Estimates for ideal, clean interfaces

ScPt₃(111)/rhombohedral MoS₂(0001) junction by ML-estimated r2SCAN+rVV10 (remark: this method failed a lab check: work of separation) => separation work 1.33 J/m^2
CuInS₂(110)/Pb₂OClF(010) junction by ML-estimated r2SCAN+rVV10 => separation work 0.49 J/m^2
Sr(111) on InTaO4(−111) (wolframite structure) by ML-estimated r2SCAN+rVV10 (remark: this method failed a lab check: a work of adhesion's change between two substrates) => ideal work of separation (W_sep) 2.58 J/m^2
WSi₂(101)/NaMgAs(101) junction by ML-estimated r2SCAN+rVV10 (remark: this method failed a lab check: work of separation) => separation work 1.18 J/m^2